Estimates from a network trained on simulations for possibly hypothetical materials

| formula | space group | method | result |
|---|---|---|---|
| Cu2Sb3Te3Au3Se9 | P21/m | ML-r2SCAN+rVV10 | plasma frequency 1.50 eV |
| Pd2Cu3Eu4 | #62 | ML-r2SCAN | plasma frequency 2.12 eV |
| Al2Zn2Ba | #139 | ML-r2SCAN+rVV10 | plasma frequency 5.35 eV |
| Pd3Ir5Hg15Cr3Ca3 | #156 | ML-r2SCAN | plasma frequency 2.64 eV |
| Ni9In3Cd6Zn2Al3 | #139 | ML-r2SCAN, from the Fermi surface | mean plasma frequency 5.03 eV |
| NiC4P3 | #186 | ML-r2SCAN | plasma frequency 2.27 eV |
| Ni8Zn8La18Ca3 | #99 | ML-r2SCAN | plasma frequency 2.16 eV |
| Tl2AuLa | #139 | ML-r2SCAN | plasma frequency 4.80 eV |
| Ga7Zn8Al2Si7 | #164 | ML-r2SCAN | plasma frequency 5.10 eV |
| Ag2CoSr5 | #15 | ML-r2SCAN | plasma frequency 1.66 eV |
| Fe3YGe2 | #191 | ML-r2SCAN | plasma frequency 1.87 eV |
| V2Sr5As | #191 | ML-r2SCAN | plasma frequency 1.51 eV |